ML estimates for possibly hypothetical materials.

## Sr6ZrO8 (#225), Cl-on-O substitution
ML-HSE06 results
remark: further charges may be stable
(+1/0) thermodynamic transition level above the valence band edge: 4.90 eV

## GaTiO3F(1 2 1) slab (#83)
ML-r2SCAN results
valence band maximum below the vacuum level: 7.75 eV

## junction between Pb0.5Sr0.5HfO3 and K0.5Ag0.5Ta0.25Nb0.75O3 on CaSnO3(001)
an ML model of a dielectric-dependent hybrid with spin–orbit coupling results
remark: this method failed a lab check
valence band offset E_v(Sr0.5Pb0.5HfO3) − E_v(K0.5Ag0.5Ta0.25Nb0.75O3): 0.63 eV

## InGa2N3 (#9)
ML-r²SCAN+rVV10 results
lattice contribution to the thermal conductivity at 300 K (directional average, single isotope per element, r2SCAN + BTE): 70 W/m-K

## Sc8Cu3BiTe12 (#174)
ML-r2SCAN results
E_form: -1.09 eV/atom

## PdCoO2/ZnTe(001) Schottky contact
ML-r²SCAN with HSE06 band edges results
remark: this method failed a lab check
Schottky barrier height for electrons: 1.69 eV

## Al4Ge2O8NF(1 0 -1) slab (#4)
ML-r2SCAN results
surface energy: 1.54 J m-2

## Cd(0001) on ZrO2-ended BaZrO3(001) (cubic perovskite structure)
ML-r²SCAN+rVV10 with HSE06 band edges results
Schottky barrier height for electrons: 1.56 eV